Estimates, from a fitted model

Columns: ML-estimated direct gap E_g^d [eV]; ML-estimated total thermal conductivity [W/(m K)]
CaCu3Zr4O12 is 2.4, 2.8
Ag2CuTaTe4 is 1.8, 1.4
MgBe2Bi2As2P2 is 1.0, 2.7
Ag2TiMo3O12 (space group C2/m) is 2.6, 1.1
Te0.87Se0.13 (space group P3121) is 0.58, 1.5
La2CoIr0.41Ti0.59O6 is 1.2, 2.0
Zn4O3 (space group I41/amd) is 2.3, 4.3
CsTmTa2O7 is 4.4, 1.2
Cs2AgBiBr4.2I1.8 is 2.4, 0.30
Ge0.2Sn0.8S is 1.4, 0.9
Na2HgGe2S6 is 3.0, 0.9
Sn0.78In0.22S is 1.5, 0.9
ZnCu2SiO4 is 2.3, 2.1
Al0.71In0.29Sb is 1.7, 7.9
AgCaO2 is 2.0, 7.9
AgIn0.9Sn0.1O2 is 2.8, 3.5